Neural-network predictions for known or invented materials

1. I4/m Nb5Se4(110) on C2/c Pd5B2(11-1): ML-r2SCAN+rVV10 (remark: this method failed a lab check) work of separation 1.83 J/m2
2. Rb5InMo4O16 (rubidium indium molybdenum oxide) [C2/c, No. 15]: ML-r2SCAN meta-GGA CBM effective mass 10.0 m0
3. junction between In0.1875Ga0.8125As0.5P0.5 and GaAs0.875Sb0.125 on a (001) InP substrate: ML-HSE06 with spin–orbit coupling (remark: this method failed a lab check) band offset CBM(GaAs0.875Sb0.125) − CBM(In0.1875Ga0.8125As0.5P0.5) -0.16 eV
4. amorphous aluminum calcium yttrium oxynitride (Al0.64Ca0.26Y0.1O0.588N0.521): ML-r2SCAN+rVV10 (remark: a learned potential made the glass) Young's modulus E 136 GPa